Estimated by a model fitted to DFT

{"formula": "Ba2TiSi2O8(100) covered by Ni3B(010)", "xc": "estimated r2SCAN+rVV10", "remark": "this method failed a lab check: work of separation", "work of separation [J/m²]": 1.22}
{"formula": "R-3m Ca2PI(10-14) on F-43m InAs(110)", "xc": "estimated r2SCAN+rVV10", "work of separation [J/m²]": 0.69}